Surrogate-model predictions

| Compound | Theory | Remark | Work of separation [J/m²] |
|---|---|---|---|
| P4/mmm TiAl(110) on P4/mmm NbIr(110) | ML-r2SCAN+rVV10 | - | 5.3 |
| Pt(001) on LaInO3(001) (orthorhombic perovskite structure) | ML-r2SCAN+rVV10 | this method failed a lab check: a work of adhesion's change between two substrates | 1.8 |
| Fm-3m Ar(110) on P2/c GdTaO4(001) | ML-r2SCAN+rVV10 | - | 0.2 |
| La2O2S(0001) (P-3m1) with a LaAlO3(10-11) (R-3c) overlayer | ML-r2SCAN+rVV10 | - | 1 |
| Ti(0001) on W-ended WC(0001) (tungsten carbide structure) | ML-r2SCAN+rVV10 | this method has passed no lab check, and failed one on pairs that react | 5.3 |
| I41/amd Sn(100) on P42/mnm ZnF2(101) | ML-r2SCAN+rVV10 | this method failed a lab check: work of separation | 0.5 |
| RbN3(001) (I4/mcm) with a CdSe(110) (F-43m) overlayer | ML-r2SCAN+rVV10 | - | 0.6 |
| BaO(100) (Fm-3m) with a Cr5B3(001) (I4/mcm) overlayer | ML-r2SCAN+rVV10 | this method failed a lab check: work of separation | 1.5 |
| Cmce Ga(001) on Im-3m K(110) | ML-r2SCAN+rVV10 | - | 1.1 |
| TiO2(100) (P4_2/mnm) with an AlP(111)B (F-43m) overlayer | ML-r2SCAN+rVV10 | - | 0.6 |
| MgAl2O4(110) (Fd-3m) with a LaMg(110) (Pm-3m) overlayer | ML-r2SCAN+rVV10 | this method failed a lab check: work of separation | 1.7 |
| V(110)–YAlO3(010) interface | ML-r2SCAN+rVV10 | this method failed a lab check: a work of adhesion's change between two substrates | 3.1 |